Surrogate-model predictions for materials that may not exist.

With ML-DFT (r2SCAN), we obtain for Ca<sub>3</sub>Sc<sub>4</sub>O<sub>9</sub> in #12 a shear modulus of 84 GPa. With ML-r2SCAN+rVV10, we obtain for NaMo<sub>8</sub>Sb in #129 a shear modulus of 59 GPa. Calculations on glassy Si<sub>0.66</sub>Zr<sub>0.22</sub>Ge<sub>0.12</sub>O<sub>2</sub> with ML-r2SCAN+rVV10 (remark: a learned potential made the glass) yield a Young's modulus of 65 GPa. With ML-r2SCAN+rVV10 with HSE06 band edges, we obtain for the InGaP<sub>2</sub>(001) [zincblende (100)]/Pb<sub>2</sub>ZrTiO<sub>6</sub>(110) [perovskite (100)] heterojunction a valence offset (film less substrate) of 1.28 eV. With ML-DFT (r2SCAN), we obtain for the (101) surface plane of Cu<sub>2</sub>P in #62 a work function of 4.94 eV. With ML-hybrid DFT (HSE06), we obtain for the (011) surface of BaSiS3 in Pnma (from the bulk band edges) an ionization energy of 5.69 eV. With ML-hybrid DFT (HSE06), we obtain for Rb<sub>2</sub>LiGaH<sub>6</sub> in #166 an estimated band gap of 3.38 eV. With ML-DFT (r2SCAN), we obtain for the (101) surface of MnMoSi4 in P4/mmm a work function of 4.89 eV. With ML-DFT (r2SCAN), we obtain for an isolated Al impurity in Ag in #225 a heat of solution from its element of -0.16 eV. Calculations on CoRhIrS<sub>4</sub> in #74 with ML-r2SCAN+rVV10 yield an estimated band gap of 0.28 eV. Calculations on Te diffusing interstitially in Ta<sub>2</sub>In<sub>15</sub>Te in #12 (path: the easiest) with ML-r2SCAN on a learned potential's paths yield a migration barrier of 0.64 eV. Calculations on La<sub>6</sub>Zr<sub>5</sub>Ge<sub>9</sub>As in #5 with ML-r2SCAN+rVV10 yield a bulk modulus of 88 GPa. With ML-r2SCAN+rVV10, we obtain for SrLaLiSe<sub>3</sub> in #11 a mean electron effective mass of 0.54 m_e. With ML-hybrid DFT (HSE06), we obtain for Mg incorporated on the Cu sublattice in Cu<sub>3</sub>GaAl<sub>2</sub>Se<sub>6</sub> in #5 (remark: further charges may be stable) a transition level above valence band (+1/0) of 1.88 eV. With ML-r2SCAN+U, we obtain for a neutral O monovacancy in Ba<sub>12</sub>Fe<sub>7</sub>NpO<sub>28</sub> in #99 (at the O-rich extreme) a formation energy of 0.74 eV. Calculations on the (210) surface plane of AlZn in #221 with ML-DFT (r2SCAN) yield a work function of 4.24 eV. Calculations on a neutral Ca monovacancy in Ca<sub>2</sub>AuGa<sub>3</sub> in #69 (at the Ca-rich extreme) with ML-DFT (r2SCAN) yield a formation energy of 3.09 eV. Calculations on a LaGe/In<sub>2</sub>AsP(001) Schottky contact with ML-DFT (r2SCAN) yield an interface energy of -0.71 J/m². With ML-r2SCAN+rVV10 with HSE06 band edges, we obtain for MgAg(110)/RbBr(110) [Pm-3m], fit 2 (remark: this method failed a lab check) an electron barrier of 1.79 eV. Calculations on the TiN(001)/Ti-ended 211 MAX-structured Ti<sub>2</sub>GaC(0001) interface with ML-r2SCAN+rVV10 (remark: this method failed a lab check) yield a work of separation of 2.98 J/m². Calculations on LaFe<sub>2</sub>PaO<sub>8</sub> in #119 with ML-r2SCAN+U yield an estimated band gap of 0.77 eV. Calculations on AsN<sub>9</sub> in #14 with ML-DD-r2SCANH with spin-orbit coupling yield an estimated band gap of 5.91 eV. Calculations on amorphous Ta54Hf27Si19 oxide with ML-r2SCAN+rVV10 (remark: a learned potential made the glass) yield a Young's modulus of 93 GPa. With ML-DFT (r2SCAN), we obtain for the (210) surface of Cs2V2O6·H2O in Pbcm (from the bulk band edges) an ionization energy of 7.03 eV. Calculations on Zn<sub>2</sub>InFeO<sub>5</sub> in #8 with ML-DFT (r2SCAN) yield a hole mass of 2.62 m_e. Calculations on glassy Si<sub>0.77</sub>Al<sub>0.18</sub>B<sub>0.05</sub>O<sub>1.89</sub> with ML-r2SCAN with HSE06's shift (remark: a learned potential made the glass; this method failed a lab check) yield an estimated Tauc gap of 7.13 eV. With ML-DFT (r2SCAN), we obtain for LaHfIr<sub>2</sub>Al in #119 an estimated band gap of 0.00 eV. Calculations on a pair of Rh_Mg and Mg_Rh antisite defects in MgRh<sub>4</sub>S in #164 (charge: 0) with ML-DFT (r2SCAN) yield an energy to exchange two nearby atoms of 1.39 eV. Calculations on AgZn<sub>2</sub>BiO<sub>4</sub> in #121 with ML-HSEsol yield an estimated band gap of 2.08 eV. Calculations on β-In0.25Ga1.75O3/β-AlGaO3 on β-Al1.25In0.25Ga0.5O3(−201) with an ML model of a dielectric-dependent hybrid + SOC (remark: this method failed a lab check) yield a hole barrier from the first layer into the second of 0.37 eV. With ML-r2SCAN+rVV10, we obtain for glassy Ta<sub>0.43</sub>Al<sub>0.31</sub>Nb<sub>0.26</sub>O<sub>2.19</sub> (remark: a learned potential made the glass) a Young's modulus of 90 GPa. Calculations on the (10-1) surface plane of Y<sub>2</sub>RhZn in #11 with ML-RPBE yield an adsorption energy of N by RPBE of -1.02 eV.